Task: estimate the ML-HSE06 result for O on Sb's site in RbSb2 (C2/m) (remark: further charges may be stable).
Answer: transition level above valence band (+1/0) 0.14 eV

Task: estimate the ML-HSE06 result for zirconium substituting for scandium (ZrSc) in TmScO3 (P63cm, hexagonal) (remark: further charges may be stable; 4f levels left out).
Answer: transition level above valence band (+1/0) 4.22 eV

Q: What does ML-DD-RSH-CAM give for interstitial Tl in TlBa(NO2)3 (R3) (remark: further charges may be stable)?
A: The transition level above valence band (+1/0) is 4.07 eV.

Q: What does ML-r2SCAN+rVV10 with HSE06 band edges give for F on S's site in MoS2 (P63/mmc) (remark: further charges may be stable)?
A: The transition level above valence band (+1/0) is 0.60 eV.

Q: What does ML-HSE06 give for fluorine substituting for sulfur (FS) in Ag2HgSnTe3S (Cm, monoclinic) (remark: further charges may be stable)?
A: The transition level above valence band (+1/0) is 0.53 eV.

Q: What does ML-HSE06 give for carbon substituting for arsenic (CAs) in ScAsS3 (Pnma, orthorhombic) (remark: further charges may be stable)?
A: The transition level above valence band (+1/0) is 0.51 eV.

Task: estimate the ML-HSE06 result for V on Cd's site in AuCd2KS4 (P-1) (remark: further charges may be stable).
Answer: transition level above valence band (+1/0) 1.13 eV

Task: estimate the ML-HSE06 result for tin substituting for gallium (SnGa) in CuGa3As2Te2 (P-4m2, tetragonal) (remark: further charges may be stable).
Answer: transition level above valence band (+1/0) 0.92 eV

Q: What does ML-HSE06 give for interstitial Co in P (Cmce) (remark: further charges may be stable)?
A: The transition level above valence band (+1/0) is 0.20 eV.

Task: estimate the ML-HSE06 result for N on Ba's site in Ba5Si2N6 (P212121) (remark: further charges may be stable).
Answer: transition level above valence band (+1/0) 0.79 eV

Q: What does ML-r2SCAN with HSE06 band edges give for Cl on O's site in HfMo2O8 (C2/c) (remark: further charges may be stable)?
A: The transition level above valence band (+1/0) is 3.17 eV.

Task: estimate the ML-r2SCAN+rVV10 with HSE06 band edges result for a vacant tellurium site (VTe) in Sc3AlTe6 (Cmc21, orthorhombic) (remark: further charges may be stable).
Answer: transition level above valence band (+1/0) 1.19 eV

Task: estimate the ML-HSE06 result for interstitial silver (Ag_{i}) in AgIn2AsS2 (I-4m2, tetragonal) (remark: further charges may be stable).
Answer: transition level above valence band (+1/0) 0.76 eV

Task: estimate the ML-HSE06 result for a beryllium-on-tellurium antisite (BeTe) in BeGa2Te2 (P21, monoclinic) (remark: further charges may be stable).
Answer: transition level above valence band (+1/0) 0.21 eV

Task: estimate the ML-r2SCAN+rVV10 with HSE06 band edges result for magnesium substituting for selenium (MgSe) in K2Se (Fm-3m, cubic) (remark: further charges may be stable).
Answer: transition level above valence band (+1/0) 2.24 eV

Q: What does ML-r2SCAN+rVV10 with HSE06 band edges give for O on As's site in BaSr2As2 (P-3m1) (remark: further charges may be stable)?
A: The transition level above valence band (+1/0) is 1.56 eV.

Task: estimate the ML-r2SCAN+rVV10 with HSE06 band edges result for interstitial sulfur (S_{i}) in Cd(SH)2 (P-1, triclinic) (remark: further charges may be stable).
Answer: transition level above valence band (+1/0) 0.69 eV

Task: estimate the ML-r2SCAN+rVV10 with HSE06 band edges result for interstitial H in Hg3CdS4 (I-42m) (remark: further charges may be stable).
Answer: transition level above valence band (+1/0) 0.81 eV

Q: What does ML-r2SCAN with HSE06 band edges give for vanadium substituting for lithium in Li2CN2 (I4/mmm, tetragonal) (remark: further charges may be stable)?
A: The transition level above valence band (+1/0) is 3.39 eV.

Q: What does ML-r2SCAN with HSE06 band edges give for titanium substituting for indium (TiIn) in InGa2Sb2MoO9 (P-1, triclinic) (remark: further charges may be stable)?
A: The transition level above valence band (+1/0) is 1.71 eV.

Task: estimate the ML-HSE06 result for indium substituting for scandium (InSc) in BaSc2Te4 (Pnma, orthorhombic) (remark: further charges may be stable).
Answer: transition level above valence band (+1/0) 0.01 eV

Task: estimate the ML-DD-RSH-CAM result for a vacant sulfur site (VS) in ordered MgS0.5Se0.5 (I-42d, tetragonal) (remark: further charges may be stable).
Answer: transition level above valence band (+1/0) 2.77 eV

Task: estimate the ML-HSE06 result for phosphorus substituting for germanium (PGe) in GeS2 (P-3m1, trigonal) (remark: further charges may be stable).
Answer: transition level above valence band (+1/0) 1.36 eV

Q: What does ML-r2SCAN with HSE06 band edges give for a vacant oxygen site (VO) in Hf(SeO3)2 (P21/c, monoclinic) (remark: further charges may be stable)?
A: The transition level above valence band (+1/0) is 2.42 eV.